Machine-learning estimates, not calculations

At the surrogate HSE06 level, a nearest-neighbor pair of an extra, interstitial carbon atom and beryllium on the gallium site in β-Ga2O3 shows a binding energy of the pair in charge state +2 of 1.53 eV. According to ML-estimated HSE06, a complex of C in place of one O atom and an O_i interstitial in anatase TiO2 (space group I41/amd) has a binding energy for C_O(0) + O_i(-2) → C_O–O_i(-2) of 1.2 eV. According to ML-HSE06, the Sn_In-Zn_i pair in InGaZnO4 (space group P2/m) (an ordered alloy) (remark: shallow levels aren't counted) has a distance of the +3/+1 level below the conduction band of 0.48 eV. At the ML-predicted HSE06 level, Co at an interstitial site next to the Ti_Hf substitutional defect in polar orthorhombic HfO2 shows a binding energy in the neutral charge state of 1.33 eV. At the surrogate HSE06 level, a nearest-neighbor pair of Re in place of one Ga atom and substitutional P on the N sublattice in wurtzite GaN shows a binding energy (positive if they attract) (P_N(0) + Re_Ga(-1) → P_N–Re_Ga(-1)) of 0.52 eV. At the estimated HSE06 level, an extra, interstitial lithium atom beside a cobalt interstitial in 4H-SiC (remark: shallow levels aren't counted) shows a ε(+2/+1) referenced to the valence band edge of 1.91 eV. According to surrogate HSE06, Be on Al's site next to C on O's site in corundum (Al2O3) has a charge-neutral pair binding energy of 2.75 eV. At the ML-HSE06 level, a nearest-neighbor pair of Ga replacing an In atom and As replacing a P atom in zinc-blende InP (space group F-43m) shows a binding energy with pair and constituents neutral of 0.06 eV. According to ML-HSE06, the As_O-Ge_Y complex in bixbyite Y2O3 has a pair binding energy at total charge 0 of 2.08 eV. According to ML-estimated HSE06, vacancy-mediated Ba diffusion in YOF (space group R-3m) (rhombohedral, on Y's site, paired with a vacancy of Y, charge -4) has a diffusion barrier of 3 eV. At the estimated r2SCAN level, the Ru interstitial with charge +4 in ZnO (space group P63mc) (wurtzite) shows a hopping barrier for long-range diffusion of 1.54 eV. According to estimated HSE06, the Zn-on-Cd substitution paired with Br on the Te sublattice at nearest-neighbour distance in sphalerite-type CdTe has a complex binding energy with E_F at the valence band's top of 0.08 eV. At the ML-r2SCAN level, the +2 state of the interstitial Si atom in bixbyite In2O3 shows a diffusion barrier of 1.57 eV. According to ML-predicted HSE06, a complex of Ca at a Ge site and interstitial H in rutile GeO2 (space group P42/mnm) has an energy released by the reaction Ca_Ge(0) + H_i(+1) → Ca_Ge–H_i(+1) of 0.83 eV. At the ML-HSE06 level, Mn_int in the +2 charge state in orthorhombic Si2N2O shows a kinetic barrier to long-range diffusion of 0.42 eV. According to estimated HSE06, Ga on O's site next to Sc on Sn's site in rutile SnO2 (space group P42/mnm) has a binding energy (positive if they attract) (Ga_O(+5) + Sc_Sn(-1) → Ga_O–Sc_Sn(+4)) of 3.19 eV.